Estimates for ideal, clean interfaces

surrogate r2SCAN+rVV10 gives Pnnm In4Te3(010) on Pm-3m RbHgF3(110) a work per unit area to separate the interface into two free surfaces of 0.66 J/m².

surrogate r2SCAN+rVV10 gives I-4 InPS4(100) on P-3m1 La2O2S(0001) a work per unit area to separate the interface into two free surfaces of 0.28 J/m².

surrogate r2SCAN+rVV10 gives P-62m CaP(10-10) on F-43m AlP(110) a work per unit area to separate the interface into two free surfaces of 1.24 J/m².

surrogate r2SCAN+rVV10 predicts that Pm-3n Nb3Au(100) on Fm-3m PbTe(100) (remark: this method failed a lab check: work of separation) has a work per unit area to separate the interface into two free surfaces of 1.94 J/m².

surrogate r2SCAN+rVV10 predicts that Pm-3m TaIr3(110) on I41/amd BaCu2O2(001) (remark: this method failed a lab check: work of separation) has a work per unit area to separate the interface into two free surfaces of 2.82 J/m².

surrogate r2SCAN+rVV10 predicts that Cmcm Pd3Te2(010) on I4/mcm Ta2Ni(211) has a work per unit area to separate the interface into two free surfaces of 3.98 J/m².

surrogate r2SCAN+rVV10 gives Zr5Ge3 (10-10) [P63/mcm] deposited on CuBSe2 (101) [I-42d] (remark: this method failed a lab check: work of separation) a work per unit area to separate the interface into two free surfaces of 2.45 J/m².

surrogate r2SCAN+rVV10 gives PtIn2 (111) [Fm-3m] deposited on BeSiN2 (010) [Pna21] (remark: this method failed a lab check: work of separation) a work per unit area to separate the interface into two free surfaces of 1.08 J/m².